Surrogate-model predictions

| compound | theory | remark | work of separation W_sep [J/m2] |
|---|---|---|---|
| film of hexagonal NbSe2 (0001) on cubic ZrO2 (110) | surrogate r2SCAN+rVV10 | this method failed a lab check: work of separation | 0.54 |
| Fm-3m Cu(110) on R-3 Y6WO12(10-11) | surrogate r2SCAN+rVV10 | this method failed a lab check: work of separation | 1.28 |